This document contains no calculations or measurements, only machine-learned estimates of what each named method would give. Some random noise has been added.

The ML-HSE06 defect-defect binding energy for one Mn atom adsorbed on the sheet next to the Cl adatom in monolayer MoSe2 (remark: all defects neutral) is 2.8 eV.
Modelling a film of NiAl(110) on ζ-Fe2N-type Mo2C(111) with F at an areal density of 6.1 nm^-2 at the interface (remark: not checked against measurements) with ML-r2SCAN, one finds that the impurity-modified work of separation is 0.6 J/m².
For a system consisting of the W-on-Si substitution paired with the Pd_i defect at nearest-neighbour distance in SiGe, ordered as zinc blende (the real alloy is random), the ML-HSE06 pair binding energy (neutral charge states, negative if unbound) is 2.8 eV.
In ML-r2SCAN+rVV10, the work of adhesion (energy per area to part the interface into relaxed surfaces, leaving the impurity where the energy is lower) associated with La(001) on A-type sesquioxide-type La2O3(0001) with 2/3 ML of N trapped beneath the film (remark: this method failed a lab check: a work of adhesion's change between two substrates) is 1.2 J/m2.
For reference, the ML-r2SCAN+rVV10 relaxed work of separation (impurity left on the energetically preferred surface) for the Ag(111)/HfO2(001) (baddeleyite structure) stack with 12.0 atoms of H per square nanometre between the layers (remark: this method failed a lab check: a work of adhesion's change between two substrates) is 0.5 J/m².
For the La(111)/Hf-ended orthorhombic perovskite-type SrHfO3(010) interface after the addition of F impurities at 3.0e14 cm⁻² (remark: not checked against measurements), we find the ML-r2SCAN relaxed adhesion energy (work per area to split the interface, minimized over which surface keeps the impurity) to be 1.3 J/m².
When ZrO2 with the Ti_i defect sitting right next to an extra W atom between lattice sites is treated with ML-HSE06, the binding energy (energy released when two neutral defects form a neutral pair) is -0.2 eV.
The table lists the ML-r2SCAN+rVV10 relaxed work of separation for CuPd(110) on WO2(100) (tugarinovite structure) with H at a coverage of 1/4 ML trapped beneath the film (remark: this method has passed no lab check, and failed one on pairs that react) as 1.45 J/m².
Entry for Bi on the Si sublattice at the SiGe(110) face beneath a layer of Nb3Au2 (remark: an idealized interface): ML-r2SCAN interface segregation energy (lowest-energy interface site minus semiconductor bulk site) = about -1.1 eV.
System: a defect pair in CaF2 with Mo occupying one Ca site next to interstitial Na; functional: ML-HSE06; binding energy (neutral pair relative to its separate neutral parts, positive if bound): about 0.64 eV.
Density functional theory with ML-HSE06 puts the pair binding energy (energy of the isolated neutral defects minus that of the neutral pair) for AlN with a single Re atom replacing Al sitting right next to a single Si atom replacing Al at 0.36 eV.
We consider Sb(0001) on Sc2O3(110) (bixbyite structure) with 4.4e14 atoms/cm² of N where the two meet (remark: this method failed a lab check: a work of adhesion's change between two substrates), for which the ML-r2SCAN+rVV10 work of separation (relaxed separated slabs minus the joined interface, per unit area, with the impurity on its preferred side) is 0.36 J/m².
We consider substitutional Fe on the Ge site and an interstitial Zn atom in adjacent positions in the Ge (Fd-3m) lattice, for which the ML-HSE06 pair stabilization energy (energy saved by combining two neutral defects into a neutral complex) is about 2.4 eV.
Method: ML-r2SCAN; property: interfacial segregation energy (energy at the preferred interface site, taking the semiconductor interior as zero); structure: substitutional Mg on the Si site at the boundary between SiGe(001) and a film of Pd3Pb (remark: an idealized interface); value: about -2.2 eV.
Our ML-HSE06 estimate of the binding energy (energy released when two neutral defects form a neutral pair) for the nearest-neighbour configuration of one P atom in place of a host As atom and an interstitial S atom in AlAs is 0.48 eV.
At the ML-r2SCAN level, the interfacial work of separation (both surfaces relaxed, impurity retained by the one that binds it more strongly) for a layer of Ru(0001) on a substrate of Fe2P-type Pd2Si(11-21) with 5.6e14 Mg atoms per square centimetre sandwiched between them (remark: not checked against measurements) is 3.27 J/m2.
